Estimated by a model fitted to DFT

| Crystal | Space group | Case | Functional | Remark | Result |
|---|---|---|---|---|---|
| Al2O3 | R-3c | Ru migration by the interstitial mechanism, corundum, charge +4 | ML-estimated DFT (r2SCAN) | - | migration barrier 4.25 eV |
| zinc selenide | - | V(Se)-mediated C(Se) diffusion, -2 charge state | surrogate DFT (r2SCAN) | - | migration barrier 2.28 eV |
| magnesium oxide | - | Na–Fe complex (Naᵢ–Feᵢ) | ML-hybrid DFT (HSE06) | shallow levels aren't counted | transition level above valence band (+3/+2) 2.37 eV |
| zinc-blende ZnS | - | S–Si complex (Sᵢ–Si(Zn)) | ML-estimated hybrid DFT (HSE06) | shallow levels aren't counted | transition level above valence band (+2/0) 1.86 eV |
| cubic scandium oxide | - | N–C complex (N(O)–C(O)) | surrogate hybrid DFT (HSE06) | shallow levels aren't counted | transition level above valence band (+1/-1) 3.8 eV |
| ceria (CeO2) | Fm-3m | Ga on Ce's site next to Ti on Ce's site | ML-predicted hybrid DFT (HSE06) | - | binding energy (positive if they attract) (Ga_Ce(-2) + Ti_Ce(-1) → Ga_Ce–Ti_Ce(-3)) 0.27 eV |
| sinoite (disilicon dinitride oxide) | - | H–Cl complex (Hᵢ–Clᵢ) | ML-predicted hybrid DFT (HSE06) | - | binding energy (positive if they attract) (between neutral defects) 3.91 eV |
| IGZO | P2/m | Li–Al complex (Li(Ga)–Al(Ga)), ordered alloy phase | ML-hybrid DFT (HSE06) | - | binding energy (positive if they attract) (Al_Ga(0) + Li_Ga(-1) → Al_Ga–Li_Ga(-1)) 0.08 eV |
| low quartz (silica) | - | vacancy–Y complex (V(O)–Y(Si)) | surrogate hybrid DFT (HSE06) | - | binding energy (positive if they attract) (Y_Si(0) + v_O(+2) → Y_Si–v_O(+2)) 3.01 eV |
| germanium | - | Li–Sr complex (Liᵢ–Sr(Ge)) | ML-estimated hybrid DFT (HSE06) | - | binding energy (positive if they attract) (Sr_Ge(0) + Li_i(+1) → Sr_Ge–Li_i(+1)) 0.5 eV |
| HfZrO4 | Pc | Ti on Zr's site next to interstitial Cu, an ordered alloy | ML-hybrid DFT (HSE06) | - | binding energy (positive if they attract) (Fermi level at the host's own trapped hole's level) 0.27 eV |
| cubic BAs | F-43m | Cl on As's site next to a vacancy of B | ML-hybrid DFT (HSE06) | - | binding energy (positive if they attract) (Cl_As(+1) + v_B(-2) → Cl_As–v_B(-1)) 3.46 eV |
| gallium nitride | - | N–Li complex (Nᵢ–Liᵢ) | surrogate hybrid DFT (HSE06) | shallow levels aren't counted | transition level above valence band (+2/+1) 1.11 eV |
| carbon | Fd3̄m | Na–C complex (Naᵢ–Cᵢ) | ML-predicted hybrid DFT (HSE06) | - | binding energy (positive if they attract) (Fermi level at the valence band's top) 0.28 eV |
| 2H-tungsten disulfide | P6₃/mmc | Sr–Fe complex (Sr(W)–Fe(W)) | ML-predicted hybrid DFT (HSE06) | shallow levels aren't counted | transition level above valence band (0/-1) 0.51 eV |
| silicon | - | K–Cr complex (Kᵢ–Crᵢ) | ML-predicted hybrid DFT (HSE06) | - | binding energy (positive if they attract) (Fermi level at the valence band's top) -0.14 eV |